Machine-learning estimates, not calculations

compound & space group & system & functional & remark & result \\
\hline
zircon, ZrSiO4 & - & La on Zr's site next to Mn on Zr's site & estimated HSE06 & - & binding energy associated with La_Zr(-1) + Mn_Zr(-1) → La_Zr–Mn_Zr(-2) -0.07 eV \\
zinc-blende InP & F-43m & As_In-S_P pair & surrogate HSE06 & - & binding energy with the Fermi level at the valence band's top -0.82 eV \\
diamond & - & interstitial C beside substitutional W on the C sublattice & surrogate HSE06 & shallow levels aren't counted & thermodynamic +1/0 level above the valence band 2.17 eV \\
HfO2 & Pca21 & single Li interstitial next to Ag on the Hf sublattice & estimated HSE06 & shallow levels aren't counted & E(0/-1) − E_VBM 1.41 eV \\
wurtzite ZnO & - & P_Zn-Li_i pair & ML-predicted HSE06 & - & binding energy (positive if they attract) (P_Zn(+3) + Li_i(+1) → P_Zn–Li_i(+4)) -1.26 eV \\
zinc-blende GaSb & F-43m & interstitial H next to interstitial Mn & ML-HSE06 & - & binding energy of the +1 complex 0.95 eV \\
wurtzite BeO & P63mc & S on O's site next to Y on Be's site & ML-estimated HSE06 & shallow levels aren't counted & ε(-1/-3) above the valence band maximum 9.29 eV \\
zinc-blende GaP & - & 1NN complex of C at a site normally held by Ga with a single Cd atom replacing Ga & estimated HSE06 & - & binding energy (positive if they attract) (Fermi level at the valence band's top) 0.67 eV \\
rhombohedral LaAlO3 & R-3c & complex of the aluminum vacancy and a vacancy on the aluminum site & estimated HSE06 & - & binding energy evaluated at the conduction band's bottom -1.33 eV \\
α-Al2O3 & - & nearest-neighbor pair of a Co_i interstitial and Li substituting for Al & surrogate HSE06 & shallow levels aren't counted & energy of the +2/+1 transition below the conduction band bottom 7.52 eV \\
bulk 2H-WSe2 & - & interstitial Cu next to interstitial H & estimated HSE06 & - & pair binding energy for a Fermi level at mid-gap -0.32 eV \\
4H-SiC & P63mc & complex of boron on the silicon site and a N_i interstitial & ML-estimated HSE06 & - & binding energy of the 0 complex 2.27 eV \\
cuprite Cu2O & - & interstitial Cr atom, q = +2 & ML-HSE06 & - & migration energy 0.72 eV \\
YF3 & - & S interstitial in the +2 charge state, orthorhombic & ML-predicted r2SCAN & - & diffusion barrier 1.26 eV \\
tetragonal SrTiO3 & - & Lu on Ti's site next to Na on Sr's site & ML-predicted HSE06 & shallow levels aren't counted & (-1/-2) level measured from the valence band maximum 0.54 eV \\
TiO2 & P42/mnm & Y migration by the interstitial mechanism, rutile, charge +3 & surrogate r2SCAN & - & energy barrier for diffusion (excluding formation) 1.37 eV \\
In0.5Ga0.5As, with In and Ga in alternate (001) planes (the real alloy is mostly random) & - & Ta_In substitutional defect as a nearest neighbour of the C_Ga substitutional defect & estimated HSE06 & - & binding energy (positive if they attract) (C_Ga(+1) + Ta_In(+2) → C_Ga–Ta_In(+3)) -0.46 eV \\
HfZrO4 & Pc & nearest-neighbour pair of one Si atom in place of a host Hf atom and an extra Mn atom between lattice sites, an ordered alloy & ML-estimated HSE06 & shallow levels aren't counted & energy of the 0/-1 transition above the valence band top 4.48 eV \\
cubic Sc2O3 & Ia-3 & B at a Sc site next to a Cu atom occupying a Sc site & ML-HSE06 & shallow levels aren't counted & +1/0 charge-state transition energy above the VBM 0.92 eV \\
zinc-blende AlAs & - & vacancy-mediated Li_Al (V_Al partner) in the -5 charge state & surrogate r2SCAN & - & migration barrier 1.7 eV \\
rutile GeO2 & P42/mnm & C substituting for O and one Si atom in place of a host Ge atom on neighbouring sites & ML-estimated HSE06 & shallow levels aren't counted & CBM-referenced depth of ε(+6/+4) 3.01 eV \\
zinc-blende ZnS & F-43m & O_S-F_i complex & ML-estimated HSE06 & - & energy gain upon O_S(0) + F_i(0) → O_S–F_i(0) 0.78 eV \\
hexagonal La2O3 & - & substitutional Sc on the La sublattice paired with a Cl_i interstitial & surrogate HSE06 & - & energy lowering upon pairing, Sc_La(0) + Cl_i(0) → Sc_La–Cl_i(0) 0.55 eV \\
SiGe, ordered as zinc blende (the real alloy is random) & - & Al substituting for Ge next to Nb at a Ge site & ML-HSE06 & - & binding energy (Fermi level at mid-gap) 0.35 eV \\
wurtzite GaN & P63mc & O_N-Li_i pair & ML-predicted HSE06 & - & defect-pair binding energy for O_N(+1) + Li_i(+1) + 2 e⁻ → O_N–Li_i(0) -0.33 eV \\
β-Ga2O3 & C2/m & B on Ga's site next to Zr on Ga's site & surrogate HSE06 & - & pair binding energy at total charge +2 -0.1 eV \\
monoclinic ZrO2 & P21/c & Ca on Zr's site next to interstitial Li & ML-predicted HSE06 & shallow levels aren't counted & energy of the +1/-1 transition above the valence band top 1.08 eV \\
wurtzite AlN & P63mc & Hf on Al's site next to Mn on Al's site & surrogate HSE06 & - & charge-conserving binding energy for Hf_Al(+1) + Mn_Al(+2) → Hf_Al–Mn_Al(+3) -1.06 eV \\
bixbyite In2O3 & - & Fe_In-S_O pair & surrogate HSE06 & - & binding energy of the pair in charge state -1 0.51 eV \\
hexagonal BN & - & C_B-Co_i pair & ML-estimated HSE06 & shallow levels aren't counted & transition level for +1/0 relative to the VBM 3.42 eV \\
silicon & - & nearest-neighbor pair of Bi replacing a Si atom and Ag on the Si site & ML-predicted HSE06 & - & energy lowering upon pairing, Ag_Si(0) + Bi_Si(+1) → Ag_Si–Bi_Si(+1) 0.38 eV \\
WS2 & P63/mmc & Sn migration by the interstitial mechanism, bulk 2H, charge +2 & ML-r2SCAN & - & kinetic barrier to long-range diffusion 1.52 eV \\